These calculated values have been blurred a little, so none is exact

{"formula": "ferroelectric orthorhombic HfO2", "case": "interstitial H adjacent to Y on the Hf sublattice", "xc": "approximate HSE06", "equilibrium binding energy at the conduction band's bottom [eV]": 0.2}
{"formula": "4H-SiC", "case": "O atom occupying a C site next to a F interstitial", "xc": "approximate HSE06", "binding energy associated with O_C(+1) + F_i(-1) → O_C–F_i(0) [eV]": 2.5}